Rough figures, taken from calculations and perturbed at random

compound, space group, case, theory, remark, result
4H-SiC, -, Al substitutional on Si next to a Be substitutional on Si (Al_Si–Be_Si), approximate HSE06, -, pairing energy for Fermi energy at mid-gap (energy released on pairing) -0.87 eV
monoclinic HfO₂, P2₁/c, Y substitutional on Hf next to interstitial F (Y_Hf–Fᵢ), approximate HSE06, Y_Hf–F_i can rearrange into a lower defect; F_i can rearrange into a lower defect, pairing energy for Y_Hf[-] + Fᵢ[-] → (Y_Hf–Fᵢ)[2-] (energy released on pairing) 0.6 eV